This document contains no calculations or measurements, only machine-learned estimates of what each named method would give. Some random noise has been added.

For a system consisting of interstitial Sc at the buried interface of Ni3Ge-covered Ge(001) (remark: an idealized interface), the estimated DFT (r2SCAN) best-site segregation energy is -3.2 eV.
Turning to a single Sb atom replacing Si at an interface site in the Zr5Ge3/Si(110) stack (remark: an idealized interface), the estimated DFT (r2SCAN) bulk-to-interface segregation energy amounts to -0.69 eV.
The entry for As on the Ge sublattice placed at the Mo3Ge-on-Ge(001) interface (remark: an idealized interface) records the estimated DFT (r2SCAN) segregation energy (negative when the best interface site is more stable than a site inside the semiconductor) as about -1.8 eV.
The table lists the estimated DFT (r2SCAN) segregation energy (minimum dopant energy over interface sites minus its energy within the semiconductor) for an extra Ru atom between lattice sites placed at the Na-on-Ge(111) interface (remark: an idealized interface) as -1.30 eV.
The estimated DFT (r2SCAN) result for the best-site segregation energy of an extra S atom between lattice sites at the interface of Si(001) with an overlayer of a-Ta0.7La0.3O2.2 (remark: an idealized interface; a learned potential made the glass) is -1.8 eV.
